Machine-learning estimates, not calculations

cubic ZrRu(100) covered by marcasite-type NiSb2(101) by ML-estimated r²SCAN+rVV10 → ideal work of separation (W_sep) 3.1 J m-2